Machine-learning estimates, not calculations

We ran ML-predicted r2SCAN+rVV10 on a cubic ThN(100)/hexagonal NbN(101̄1) stack and found that its work of separation (WoS) is 2.3 J/m². When P63/mmc Mg(10-11) on Im-3m Na(100) is calculated with ML-predicted r2SCAN+rVV10, the work of separation (WoS) is 0.7 J/m². When a hexagonal Ta₄AlC₃(0001)/orthorhombic BaCO₃(100) stack is calculated with ML-predicted r2SCAN+rVV10 (remark: this method failed a lab check: work of separation), the work of separation (WoS) is 1.2 J/m². When a Pu2C3-type Y₂C₃(110)/cubic RuGe(110) stack is calculated with ML-predicted r2SCAN+rVV10 (remark: this method failed a lab check: work of separation), the work of separation (WoS) is 2.6 J/m².